A fitted model's guesses for real and hypothetical materials

HfO₂–Y₃Cd interface, interfacial oxygen 4.5 nm⁻² by ML-DFT-r2SCAN (remark: a learned potential made the glass; this method failed a lab check) -> effective work function 3.33 eV
crystalline Nb3HfN4 on amorphous ZrO2 by ML-DFT-r2SCAN (remark: a learned potential made the glass; this method failed a lab check) -> effective work function 3.60 eV